Surrogate-model predictions for possibly hypothetical materials (not first-principles results):

Calculations on CuTh2Ga2Ge2P2 (P-3m1) with ML-r²SCAN+rVV10 yield a cohesive energy per atom of 5.00 eV atom⁻¹.

Calculations on Y₁₈H₁₅CrNO₃ (#2) with ML-r²SCAN+rVV10 yield a cohesive energy per atom of 4.56 eV atom⁻¹.

With ML-r²SCAN+rVV10, we obtain for Sn₂VO₃(BO₃) (#7) a cohesive energy per atom of 5.69 eV atom⁻¹.

With ML-r2SCAN meta-GGA, we obtain for BaIrO₄ (#62) a cohesive energy per atom of 5.04 eV atom⁻¹.

With ML-r2SCAN meta-GGA, we obtain for Ti₇V₄Zn₄Ir (#14) a cohesive energy per atom of 4.27 eV atom⁻¹.

Calculations on Ge₃Rh₄Ga (#123) with ML-r2SCAN meta-GGA yield a cohesive energy per atom of 5.00 eV atom⁻¹.

Calculations on Mg₅Y₉ (#123) with ML-r2SCAN meta-GGA yield a cohesive energy per atom of 3.31 eV atom⁻¹.

With ML-r2SCAN meta-GGA, we obtain for LuMn₄Si₄ (#137) a cohesive energy per atom of 4.42 eV atom⁻¹.

Calculations on Ga8Mo11ReN24 (C2) with ML-r2SCAN meta-GGA yield a cohesive energy per atom of 5.15 eV atom⁻¹.

Calculations on Ca₂Ir₂Cu (#71) with ML-r2SCAN meta-GGA yield a cohesive energy per atom of 4.84 eV atom⁻¹.

With ML-r2SCAN meta-GGA, we obtain for Zr₄Ga₁₂Pt₇Au (#66) a cohesive energy per atom of 4.97 eV atom⁻¹.

Calculations on Gd₄SeSO₄ (#14) with ML-r2SCAN meta-GGA yield a cohesive energy per atom of 6.59 eV atom⁻¹.

With ML-r2SCAN meta-GGA, we obtain for KSr2Ni2Os4P6 (I4/mmm) a cohesive energy per atom of 5.20 eV atom⁻¹.

With ML-r2SCAN meta-GGA, we obtain for Ti₂InV₉ (#123) a cohesive energy per atom of 4.50 eV atom⁻¹.

With ML-r2SCAN meta-GGA, we obtain for Th5YAl6 (Immm) a cohesive energy per atom of 4.93 eV atom⁻¹.

With ML-r2SCAN meta-GGA, we obtain for AlZn₃Ga₄Ag₈Pd₈ (#12) a cohesive energy per atom of 3.45 eV atom⁻¹.